Compound  Symmetry  Functional  Remark  Result
Sc2RhSn  P4/mmm  ML-DFT-r2SCAN  -  states at the Fermi level 0.51 per eV per atom
amorphous Hf0.38Y0.32Al0.3O1.69  -  ML-r²SCAN+rVV10  a learned potential made the glass  mean bond length 2.11 Å
Ga7Pt  Fm-3m, No. 225  ML-DFT-r2SCAN  -  elastic constant (C12) 72 GPa
HfTi4Ni  P4/mmm  ML-DFT-r2SCAN  -  permittivity at 633 nm (ε1) -7